Task: estimate the ML-r2SCAN+rVV10 result for Ca2Gd5SbAs in P2/m.
Answer: Drude plasma energy (maximum over directions) 1.81 eV